Surrogate-model predictions

We ran ML-predicted r2SCAN+rVV10 on P-6m2 MoP(0001) on P42/mnm CrO2(110) and found that its work of interfacial separation is 3.41 J/m².

When a film of hexagonal LiPd(0001) on cubic NaCl(110) is calculated with ML-predicted r2SCAN+rVV10 (remark: this method failed a lab check: work of separation), the work of interfacial separation is 0.56 J/m².

We ran ML-predicted r2SCAN+rVV10 on I4/mmm TiGa3(101) on I4/mmm Sr2ZnN2(001) (remark: this method failed a lab check: work of separation) and found that its work of interfacial separation is 1.03 J/m².

We ran ML-predicted r2SCAN+rVV10 on a film of orthorhombic YSi(111) on cubic CsF(100) (remark: this method failed a lab check: work of separation) and found that its work of interfacial separation is 0.63 J/m².

When a film of hexagonal V2AlC(0001) on cubic NdZn(110) is calculated with ML-predicted r2SCAN+rVV10, the work of interfacial separation is 3.25 J/m².

When a film of orthorhombic ZrO2(110) on tetragonal CuAlS2(110) is calculated with ML-predicted r2SCAN+rVV10, the work of interfacial separation is 1.62 J/m².

We ran ML-predicted r2SCAN+rVV10 on a film of cubic ZnSe(110) on tetragonal Bi2O2Te(103) and found that its work of interfacial separation is 0.51 J/m².

When Fm-3m Pd(100) on I-42d MgSiAs2(001) is calculated with ML-predicted r2SCAN+rVV10 (remark: this method failed a lab check: work of separation), the work of interfacial separation is 3.38 J/m².

When a film of hexagonal Na3As(10-10) on orthorhombic BaI2(001) is calculated with ML-predicted r2SCAN+rVV10, the work of interfacial separation is 0.48 J/m².

We ran ML-predicted r2SCAN+rVV10 on Fm-3m Pt(111) on F-43m InP(100) (remark: this method failed a lab check: work of separation) and found that its work of interfacial separation is 3.42 J/m².

We ran ML-predicted r2SCAN+rVV10 on the interface between Cd(0001) and WO2(100) (remark: this method has passed no lab check, and failed one on pairs that react) and found that its work of separation (WoS) is 0.77 J/m².

We ran ML-predicted r2SCAN+rVV10 on P-4m2 InGaP2(100) [zincblende (110)] on Pnma BaCu2Se2(100) and found that its work of interfacial separation is 1.03 J/m².

When a film of tetragonal Mn2Au(110) on cubic GeTe(111) is calculated with ML-predicted r2SCAN+rVV10 (remark: this method failed a lab check: work of separation), the work of interfacial separation is 1.25 J/m².

When a film of cubic HoMg(100) on cubic Au(100) is calculated with ML-predicted r2SCAN+rVV10, the work of interfacial separation is 3.44 J/m².

We ran ML-predicted r2SCAN+rVV10 on Fd-3m Pd13Te3(100) on Fm-3m KH(100) (remark: this method failed a lab check: work of separation) and found that its work of interfacial separation is 1.23 J/m².

We ran ML-predicted r2SCAN+rVV10 on a film of trigonal Ag2F(01-11) on rhombohedral RbErS2(10-14) (remark: this method failed a lab check: work of separation) and found that its work of interfacial separation is 0.9 J/m².